The following values are all machine-learning estimates of the named functional's results, rather than calculations or measurements. Some random noise has been added.

In the case of a pair made of the manganese interstitial and a fluorine atom occupying a germanium lattice site in zinc-blende SiGe (ordered alloy), the binding energy (positive if they attract) (between neutral defects) from estimated HSE06 hybrid DFT is 2.17 eV.
The entry for the Au (111)/bixbyite-structured Sc2O3 (110) stack with 11.0 atoms/nm² of C between the layers (remark: not checked against measurements) records the estimated r2SCAN meta-GGA work of separation as 0.1 J/m².
For the pair binding energy for neutral pair from neutral constituents (> 0 is attractive) of a complex of silver in an interstitial position and cobalt in an interstitial position in zinc-blende Si0.5Ge0.5 (an ordered alloy), estimated HSE06 hybrid DFT yields about 0.8 eV.
The estimated r2SCAN+rVV10 result for the interfacial work of separation (both surfaces relaxed, impurity retained by the one that binds it more strongly) of an interface holding 0.75 ML of B between Mo (110) and V-terminated cubic perovskite-structured SrVO3 (001) (remark: this method has passed no lab check, and failed one on pairs that react) is about 2.3 J/m².
Result for the Se-on-Ge substitution at the interface that Ge (100) forms with a-AlLaO3 (remark: an idealized interface; a learned potential made the glass), estimated r2SCAN meta-GGA level, dopant segregation energy (positive if the dopant prefers the semiconductor interior to every interface site): -1.3 eV.
The estimated r2SCAN+rVV10 data give the relaxed work of separation (impurity left on the energetically preferred surface) for Cu (001) in contact with rutile-structured SnO2 (110) across an interface containing 0.85 ML of Zr (remark: this method failed a lab check: a work of adhesion's change between two substrates) as about 1.0 J/m².
[estimated HSE06 hybrid DFT] The complex binding energy for neutral defects (positive = bound) for an iron substitutional paired with a silver substitutional in diamond-cubic germanium (#227) is 0.0 eV.
Estimated r2SCAN+rVV10 puts the relaxed adhesion energy (work per area to split the interface, minimized over which surface keeps the impurity) for CuAu (101) in contact with rhombohedral oxyfluoride-structured YOF (0001) across an interface containing H at 0.61 monolayer coverage (remark: this method failed a lab check: a work of adhesion's change between two substrates) at 0.3 J/m².
The estimated r2SCAN meta-GGA value of the relaxed separation work (lower of the values for leaving the impurity on the film or on the substrate) for TiN (001) on MnP-structured PtSi (111) with 0.33 ML of S where the two meet (remark: not checked against measurements) is about 0.71 J/m².
The estimated r2SCAN meta-GGA functional places the impurity-modified work of separation for the Ru (0001)/γ-LiAlO2-structured LiAlO2 (100) junction incorporating Cl at an areal density of 8.3 nm^-2 (remark: not checked against measurements) at 0.09 J/m².
Within the estimated r2SCAN meta-GGA approximation, the segregation energy (minimum dopant energy over interface sites minus its energy within the semiconductor) for substitutional Ga on the Si site at the interface that Si (110) forms with TiPt8 (remark: an idealized interface) takes the value -0.99 eV.
Estimated overall cluster binding energy (all species neutral, positive when more stable than the fully separated parts) for the BeC2V complex in diamond cubic Si (Fd-3m, cubic) (estimated HSE06 hybrid DFT): 2.1 eV.
The estimated HSE06 hybrid DFT number for the binding energy Eb (> 0 is attractive) for neutral defects of a vacancy–S defect pair (V_N–S_O) in sinoite (Si₂N₂O) is about 1.6 eV.
At the estimated HSE06 hybrid DFT level, the complex binding energy (neutral defects, positive = bound) for a Cu–Pd defect pair (Cu_Si–Pd_i) in zinc-blende silicon carbide is 3.81 eV.
